Surrogate-model predictions for real and hypothetical materials (not simulated directly)

[ML-r²SCAN] S6B4(211) slab (P42/mnm, No. 136): ionization potential = 6.1 eV
[ML-r²SCAN] NaHoP4O12 (P21/c), (100) surface (remark: 4f levels left out): ionization potential = 8.0 eV
[ML-r2SCAN+rVV10] CdS(100) slab (P42/mnm, No. 136): ionization potential = 6.4 eV
[ML-r²SCAN] InTlTe2(110) slab (I4/mcm, No. 140): ionization potential = 4.6 eV
[ML-r²SCAN] In6Zn5Al4Si5N20(102) slab (I-42m, No. 121): ionization potential = 5.2 eV
[ML-r2SCAN+rVV10] HfSn2Se6(11-1) slab (C2/c, No. 15): ionization potential = 5.9 eV
[ML-r²SCAN] TaAlSr2O6(311) slab (Fm-3m, No. 225): ionization potential = 5.2 eV
[ML-r2SCAN+rVV10] S2O3F2(001) slab (P-1, No. 2): ionization potential = 7.7 eV
[ML-r2SCAN+rVV10] MgRb4Cl6(11-20) slab (R-3c, No. 167): ionization potential = 6.2 eV
[ML-r²SCAN] CdSr2O3(0001) slab (P-3m1, No. 164): ionization potential = 5.2 eV
[ML-r2SCAN+rVV10] AlGaSSe2(010) slab (Cc, No. 9): ionization potential = 6.1 eV
[ML-r2SCAN+U+rVV10] MoNiSr2O6(100) slab (P21/c, No. 14): ionization potential = 5.9 eV